# Estimates from a network trained on simulations for materials that may not exist

Compound, Symmetry, Case, Functional, Remark, (0/-1) defect level above the top of the valence band [eV]
LiBa2C3H, "P4/mbm, #127", V(C) center, ML-DD-RSH-CAM, further charges may be stable, 1.91
Mg2SbN3, "Cmc2_1, #36", Ni(Mg) center, ML-r²SCAN with HSE06 band edges, further charges may be stable, 2.81
Au3NbTe4, P-43m, Te vacancy, ML-DD-RSH-CAM, further charges may be stable, 1.09
BeHgTe2, "I-42d, #122", Te(Hg) center, ML-r²SCAN+rVV10 with HSE06 band edges, further charges may be stable, 1.41
CdK2GeTe4, "I-42m, #121", K(i) center, ML-HSE06 hybrid DFT, further charges may be stable, 1.33
BaMg(CO3)2, R-3, F on O's site, ML-HSE06 hybrid DFT, further charges may be stable, 3.72
K2Mo2O7, P-1, F on O's site, ML-DD-RSH-CAM, further charges may be stable, 6.31